Neural-network predictions:

Q: What does ML-DFT-r2SCAN give for a largely disordered CaW/a-HfO2 gate stack, with 2 interfacial O atoms per nm² (remark: a learned potential made the glass)?
A: The unrelaxed W_sep is 3.4 J/m^2.

Task: estimate the ML-DFT-r2SCAN result for GaCu on amorphous ZrO2 (remark: a learned potential made the glass).
Answer: unrelaxed W_sep 0.8 J/m^2

Q: What does ML-DFT-r2SCAN give for an AlTi/a-HfO2 gate stack (remark: a learned potential made the glass)?
A: The unrelaxed W_sep is 2.6 J/m^2.

Task: estimate the ML-DFT-r2SCAN result for a W3Rh/a-HfO2 gate stack (remark: a learned potential made the glass).
Answer: unrelaxed W_sep 2.7 J/m^2

Task: estimate the ML-DFT-r2SCAN result for a Mn3Hf/a-ZrO2 gate stack (remark: a learned potential made the glass).
Answer: unrelaxed W_sep 3.7 J/m^2

Task: estimate the ML-DFT-r2SCAN result for an Os3Ru/a-Al2O3 gate stack, with 4.5 interfacial O atoms per nm² (remark: a learned potential made the glass).
Answer: unrelaxed W_sep 1.6 J/m^2

Q: What does ML-DFT-r2SCAN give for crystalline La on amorphous Al2O3 (remark: a learned potential made the glass)?
A: The unrelaxed W_sep is 3.5 J/m^2.

Task: estimate the ML-DFT-r2SCAN result for a La3Si/a-Al2O3 gate stack (remark: a learned potential made the glass).
Answer: unrelaxed W_sep 3.0 J/m^2

Q: What does ML-DFT-r2SCAN give for a Fe3V/a-ZrO2 gate stack, with 7 interfacial O atoms per nm² (remark: a learned potential made the glass)?
A: The unrelaxed W_sep is 3.0 J/m^2.

Q: What does ML-DFT-r2SCAN give for a largely disordered LaY/a-ZrO2 gate stack (remark: a learned potential made the glass)?
A: The unrelaxed W_sep is 4.7 J/m^2.

Task: estimate the ML-DFT-r2SCAN result for Tl3Tc on amorphous Al2O3 (remark: a learned potential made the glass).
Answer: unrelaxed W_sep 0.3 J/m^2

Task: estimate the ML-DFT-r2SCAN result for an Al3Pt/a-Al2O3 gate stack, with 2 interfacial O atoms per nm² (remark: a learned potential made the glass).
Answer: unrelaxed W_sep 2.3 J/m^2

Q: What does ML-DFT-r2SCAN give for a Sr3W/a-HfO2 gate stack (remark: a learned potential made the glass)?
A: The unrelaxed W_sep is 2.6 J/m^2.

Task: estimate the ML-DFT-r2SCAN result for a PtTc/a-Al2O3 gate stack, with 4.5 interfacial O atoms per nm² (remark: a learned potential made the glass).
Answer: unrelaxed W_sep 2.0 J/m^2

Task: estimate the ML-DFT-r2SCAN result for an Al3Sb/a-HfO2 gate stack, with 4.5 interfacial O atoms per nm² (remark: a learned potential made the glass).
Answer: unrelaxed W_sep 3.1 J/m^2

Task: estimate the ML-DFT-r2SCAN result for crystalline W3TaN4 on amorphous SiO2 (remark: a learned potential made the glass).
Answer: unrelaxed W_sep 0.6 J/m^2

Q: What does ML-DFT-r2SCAN give for a Sr3Ta/a-SiO2 gate stack (remark: a learned potential made the glass)?
A: The unrelaxed W_sep is 3.0 J/m^2.

Q: What does ML-DFT-r2SCAN give for crystalline Hf3NbC4 on amorphous ZrO2 with 7 O/nm² between them (remark: a learned potential made the glass)?
A: The unrelaxed W_sep is 3.3 J/m^2.

Q: What does ML-DFT-r2SCAN give for a Mo3Re/a-ZrO2 gate stack (remark: a learned potential made the glass)?
A: The unrelaxed W_sep is 3.0 J/m^2.

Q: What does ML-DFT-r2SCAN give for NiSb on amorphous Al2O3 (remark: a learned potential made the glass)?
A: The unrelaxed W_sep is 0.1 J/m^2.

Task: estimate the ML-DFT-r2SCAN result for a crystalline Sc/a-ZrO2 gate stack, with 7 interfacial O atoms per nm² (remark: a learned potential made the glass).
Answer: unrelaxed W_sep 4.2 J/m^2

Task: estimate the ML-DFT-r2SCAN result for a crystalline Ta3HfC4/a-Al2O3 gate stack, with 2 interfacial O atoms per nm² (remark: a learned potential made the glass).
Answer: unrelaxed W_sep 3.2 J/m^2

Task: estimate the ML-DFT-r2SCAN result for a LuNi/a-Al2O3 gate stack (remark: a learned potential made the glass).
Answer: unrelaxed W_sep 3.0 J/m^2

Task: estimate the ML-DFT-r2SCAN result for a Ba3Au/a-ZrO2 gate stack (remark: a learned potential made the glass).
Answer: unrelaxed W_sep 2.6 J/m^2